Estimates, from a fitted model

This thesis concerns YCeSe2O (space group P4/nmm), which has an ML-estimated c-axis lattice constant of 21.18 Å. This thesis concerns Bi2Ag2Al2Se3Cl8 (space group P-62c), which has an ML-estimated c-axis lattice constant of 19.30 Å.